Estimates, from a fitted model

For each compound: ML-estimated thermal conductivity [W/(m K)]; ML-estimated bulk modulus [GPa]; ML-estimated fusion temperature [kelvins]; ML-estimated linear thermal expansion coefficient [10⁻⁶/K]; ML-estimated indentation hardness [GPa]
LiCo2S3: 5.8 63 1200 14.3 2.63
Bi2CrY6: 1.69 58 1700 11.6 2.45
Nd10Se1.4S12.6O: 1.38 79 1800 12.0 3.72
Rb4SnPb3I12: 0.258 13.2 720 31.6 0.471
Si2.85Ge0.15N3.71O0.22: 23.6 217 2200 2.4 24.7
Ag2KI3: 0.187 13.1 630 33.9 0.357
CrPr2Sb4: 6.3 72 1500 14.3 3.13
Hf2Sr3S7: 1.17 72 1800 11.6 3.14